Surrogate-model predictions

Within ML-estimated HSE06, the Au_Si–Si_C pair in 4H-carborundum (space group P63mc, No. 186) is found to have a binding energy of the complex (EF at midgap, positive means attraction) of 1.42 eV.
Within ML-predicted HSE06, the Te_O–Ni_i pair in baddeleyite-type hafnium dioxide is found to have a binding energy of the complex (neutral pair from neutral constituents, positive means attraction) of 0.8 eV.
Within ML-estimated HSE06, the Ga_O–N_O pair in α-aluminium oxide (space group R-3c, No. 167) (remark: shallow levels aren't counted) is found to have a (+1/+2) thermodynamic transition level above the valence band edge of 3.41 eV.
The As_C–N_i pair in diamond (carbon) was studied in ML-HSE06, where its binding energy of the complex (As_C• + N_i• → (As_C–N_i)••, positive means attraction) equals -0.88 eV.
Within surrogate HSE06, the Sn_Si–C_i pair in alpha-quartz silicon dioxide (space group P3221, No. 154) is found to have a binding energy of the complex (neutral pair from neutral constituents, positive means attraction) of 1.06 eV.
Within ML-estimated HSE06, the Ca_Zr–Li_Zr pair in monoclinic zirconium oxide (space group P21/c, No. 14) is found to have a binding energy of the complex (Ca_Zr× + Li_Zr× → (Ca_Zr–Li_Zr)×, positive means attraction) of 1.22 eV.